Estimates, from a fitted model

# ML-estimated band gap [electronvolts]; ML-estimated θ_D [kelvins]; ML-estimated Young modulus [GPa]
B0.85Al0.15Sb: 1.31 420 160
FeO6OsZn2: 1.23 460 170
Ga0.12In0.88As0.28Sb0.72: 0.23 219 60
Zn3In2O6 (space group P3m1): 2.94 398 130
CdRbSe3Sm: 2.43 174 39
IN: 2.05 120 16
TeGeCu2S1.4Se0.6: 1.08 253 67
BaBiLiSe3: 1.08 196 51
SrAl2P0.1As1.9O7: 4.70 362 70
Ba4Ga4.75In0.25CuSe12: 1.81 211 51
KSbSe1.4S0.6: 1.57 160 24
ClErNa2O5: 5.61 347 60
Tb6Mg0.85Fe0.15Si2Se14: 1.72 235 72
DyS2Tl: 2.01 209 68
Cs3GaS11Ta2: 2.27 173 26
Br28Cs8Sn4Ti3: 1.66 126 19